The following values are all machine-learning estimates of the named functional's results, rather than calculations or measurements. Some random noise has been added.

With the ML-HSE06 functional, the interstitial-to-cluster binding energy for the complex formed when an extra O atom between lattice sites joins a vacancy whose nearest neighbours include four B in Si (Fd-3m) (remark: all defects neutral) works out to 1.6 eV.
Our ML-HSE06 estimate of the binding energy (energy released when two neutral defects form a neutral pair) for substitutional Se on the N site with an interstitial Fe atom as its nearest neighbour in wurtzite GaN is 0.6 eV.
Note on the 1NN complex of an extra Ni atom on the monolayer with an extra Fe atom on the monolayer in monolayer WS2: binding energy (separated minus paired, all defects neutral) with ML-HSE06 is 1.89 eV.
ML-HSE06 | a monovacancy with one Be and three P substituted in its first shell in Ge (remark: all defects neutral) | overall binding energy | 5.2 eV
Method: ML-HSE06; property: defect-pair binding energy (all species neutral, positive for attraction); structure: substitutional Co and one Hf atom in an interstitial position side by side in Ge; value: about 2.6 eV.
If you need the interfacial work of separation for an overlayer of Tl(0001) on MoB2(01-12) (rhombohedral MoB2 structure) with F at a coverage of 0.50 ML at the buried interface (remark: this method has passed no lab check, and failed one on pairs that react), ML-r2SCAN+rVV10 gives 1.3 J/m².
At the ML-r2SCAN level, the interface segregation energy for the Sn_Ge substitutional defect at the interface of Mg on Ge(001) (remark: an idealized interface) is about -0.3 eV.
Here the segregation energy (negative when the best interface site is more stable than a site inside the semiconductor) for interstitial Ta at an interface site in the Ta2C/Si(001) stack (remark: an idealized interface) is given by ML-r2SCAN as about -2.2 eV.
When the Cd(0001)/ZrO2(111) (baddeleyite structure) boundary decorated with Ti at 3/4 monolayer coverage (remark: not checked against measurements) is treated with ML-r2SCAN, the relaxed interfacial work of separation is 2.1 J/m2.
Based on ML-HSE06, the pair stabilization energy (energy saved by combining two neutral defects into a neutral complex) for a single O atom replacing As paired with an extra Zn atom between lattice sites at nearest-neighbour distance in AlAs is estimated at about 1.25 eV.
In the ML-HSE06 description of quartz-type GeO2 containing the Mn interstitial and one P atom in place of a host O atom as nearest neighbours (remark: all defects neutral), the defect-defect binding energy is 3.36 eV.
Next is Ni(001) deposited over C at an areal density of 12.5 nm^-2 on fluorite-type SrF2(111) (remark: this method failed a lab check: a work of adhesion's change between two substrates), where ML-r2SCAN+rVV10 puts the relaxed separation work (lower of the values for leaving the impurity on the film or on the substrate) at 0.4 J/m2.
With the ML-r2SCAN functional, the relaxed adhesion energy (work per area to split the interface, minimized over which surface keeps the impurity) for the Au(001)/Al-ended Nb2AlC(0001) (211 MAX structure) interface with 4.0e14 atoms/cm² of H (remark: not checked against measurements) works out to 2.2 J/m².
Result for substitutional Sn on the Si site at the buried interface of ReSi-covered Si(111) (remark: an idealized interface), ML-r2SCAN level, segregation energy (energy change on moving the dopant from inside the semiconductor to its most stable interface site): about -0.39 eV.
